Predictions of a model fitted to DFT

Hf2PtGa3 in P6/mmm, #191 was studied in ML-r2SCAN, where its E_form (SOC) equals -0.67 eV atom⁻¹.

Within ML-r2SCAN, Gd3SbO3 in C2/m, #12 is found to have an electron Fröhlich parameter αe of 2.09.